{"compound": "GaP/Ga0.5In0.5P heterostructure, coherently strained to (110)-oriented GaAs", "method": "ML-HSE06 with spin–orbit coupling", "remark": "this method failed a lab check", "Ev(first layer) - Ev(second layer) [eV]": 0.12}